Estimates from a network trained on simulations for real and hypothetical materials (not calculations).

ML-DFT-r2SCAN run on HfZr₂Rh₃ in Immm, orthorhombic finished: shear modulus = 62 GPa
ML-r²SCAN+rVV10 run on Lu₂Sc₂Ge₃S₆O₆ in P1̄, triclinic finished: shear modulus = 42.5 GPa
ML-r²SCAN+rVV10 run on Bi₂SnSe₄ in R3m, rhombohedral finished: shear modulus = 19.8 GPa
ML-DFT-r2SCAN run on Ni₇(SeO₄)₂(OH)₁₀ in P1̄, triclinic finished: shear modulus = 37.9 GPa